Estimated by a model fitted to DFT

According to surrogate r2SCAN+rVV10, Fm-3m Rh(110) on Cmcm TiSi2(021) has a work of separation of 5.37 J/m².

According to surrogate r2SCAN+rVV10, tetragonal Sr2ZnN2(001) with a rhombohedral Pd20Te7(01-12) overlayer (remark: this method failed a lab check: work of separation) has a work of separation of 1.26 J/m².

According to surrogate r2SCAN+rVV10, cubic Co3O4(111) with a cubic Co2MnSi(110) overlayer (remark: this method failed a lab check: work of separation) has a work of separation of 2.18 J/m².

At the surrogate r2SCAN+rVV10 level, CaF2-type NiSi2(111) with a cubic VH2(111) overlayer shows a work of separation of 1.69 J/m².

According to surrogate r2SCAN+rVV10, Fd-3m ZrW2(110) on Fm-3m La(100) has a work of separation of 3.23 J/m².

At the surrogate r2SCAN+rVV10 level, cubic SiC2N4(100) with a cubic ZrN(100) overlayer (remark: this method failed a lab check: work of separation) shows a work of separation of 1.61 J/m².

According to surrogate r2SCAN+rVV10, Pnma CaSnO3(010) on Fm-3m CaF2(110) has a work of separation of 1.19 J/m².

At the surrogate r2SCAN+rVV10 level, Fe(110) on Nb2C(0001) (anti-CdI2 structure) (remark: this method has passed no lab check, and failed one on pairs that react) shows a work of separation of 5.06 J/m².